{"compound": "LaRu3C", "space_group": "Pm-3m", "method": "ML-r2SCAN", "electron-phonon resistivity at 300 K [μΩ-cm]": 13.1}
{"compound": "hexagonal Nb3Pd2In3", "space_group": "#189", "method": "ML-PBEsol", "electron-phonon resistivity at 300 K [μΩ-cm]": 59}
{"compound": "SrRh2B2", "space_group": "Fddd", "method": "ML-r2SCAN", "electron-phonon resistivity at 300 K [μΩ-cm]": 35.9}
{"compound": "Ta4CuPd12Rh3", "space_group": "R-3m", "method": "ML-r2SCAN", "electron-phonon resistivity at 300 K [μΩ-cm]": 39.2}
{"compound": "Sc4GaC2Bi", "space_group": "P-6m2", "method": "ML-r2SCAN", "electron-phonon resistivity at 300 K [μΩ-cm]": 21.1}
{"compound": "rhombohedral KVS2", "space_group": "#166", "method": "ML-PBEsol", "electron-phonon resistivity at 300 K [μΩ-cm]": 107}
{"compound": "cubic MoN", "space_group": "#229", "method": "ML-PBEsol + SOC", "electron-phonon resistivity at 300 K [μΩ-cm]": 19.7}
{"compound": "tetragonal Cu3PtZn4", "space_group": "#123", "method": "ML-r2SCAN", "electron-phonon resistivity at 300 K [μΩ-cm]": 6.2}
{"compound": "tetragonal BaSc2In2O", "space_group": "#123", "method": "ML-r2SCAN", "electron-phonon resistivity at 300 K [μΩ-cm]": 48}
{"compound": "Li2Ag6TeSe", "space_group": "P4/nmm", "method": "ML-r2SCAN", "electron-phonon resistivity at 300 K [μΩ-cm]": 29.9}
{"compound": "trigonal Ba8ScTe", "space_group": "#156", "method": "ML-r2SCAN", "electron-phonon resistivity at 300 K [μΩ-cm]": 110}
{"compound": "rhombohedral Ti8C4H", "space_group": "#166", "method": "ML-PBEsol", "electron-phonon resistivity at 300 K [μΩ-cm]": 44.7}
{"compound": "tetragonal ZrB4", "space_group": "#127", "method": "ML-r2SCAN", "electron-phonon resistivity at 300 K [μΩ-cm]": 21.4}
{"compound": "cubic Co4PtS3", "space_group": "#221", "method": "ML-PBEsol", "electron-phonon resistivity at 300 K [μΩ-cm]": 26.1}
{"compound": "tetragonal Y2Ni3Cu", "space_group": "#99", "method": "ML-r2SCAN", "electron-phonon resistivity at 300 K [μΩ-cm]": 19.3}
{"compound": "La6TaN8", "space_group": "Fm-3m", "method": "ML-r2SCAN", "electron-phonon resistivity at 300 K [μΩ-cm]": 129}
{"compound": "tetragonal ZrH2", "space_group": "#139", "method": "ML-r2SCAN", "electron-phonon resistivity at 300 K [μΩ-cm]": 16.7}
{"compound": "tetragonal CaNi2Si2", "space_group": "#139", "method": "ML-r2SCAN", "electron-phonon resistivity at 300 K [μΩ-cm]": 14.2}
{"compound": "orthorhombic Co3Pt", "space_group": "#47", "method": "ML-PBEsol", "electron-phonon resistivity at 300 K [μΩ-cm]": 3.91}
{"compound": "Ba3Ca3Ge8Rh8", "space_group": "P-3m1", "method": "ML-r2SCAN", "electron-phonon resistivity at 300 K [μΩ-cm]": 40.1}
{"compound": "Pt5SnMg", "space_group": "P4/mmm", "method": "ML-r2SCAN", "electron-phonon resistivity at 300 K [μΩ-cm]": 17.5}
{"compound": "Pd13Te2", "space_group": "P-1", "method": "ML-r2SCAN", "electron-phonon resistivity at 300 K [μΩ-cm]": 37.4}
{"compound": "tetragonal Pt5VSe2", "space_group": "#139", "method": "ML-r2SCAN", "electron-phonon resistivity at 300 K [μΩ-cm]": 56}
{"compound": "orthorhombic Sc2Ge3Bi3O5", "space_group": "#35", "method": "ML-r2SCAN", "electron-phonon resistivity at 300 K [μΩ-cm]": 26.6}